Properties predicted by machine learning for real and hypothetical materials (not calculations).

Calculations on Hf2Si on β-Ga2O3(-201) with ML-DFT (r2SCAN) yield an interfacial energy σ of -3.5 J/m^2.
With ML-DFT (r2SCAN), we obtain for the Ni2In3/GaN(0001) interface an interfacial energy σ of 1.7 J/m^2.
Calculations on the Sb/c-BN(110) interface with ML-DFT (r2SCAN) yield an interfacial energy σ of 3.4 J/m^2.
Calculations on the YZn3/GaSb(001) interface with ML-DFT (r2SCAN) yield an interfacial energy σ of 0.1 J/m^2.